At the ML-HSE06 level, La2Y3Co5O15 (C2/c, #15) shows a high-frequency dielectric constant of 5.80.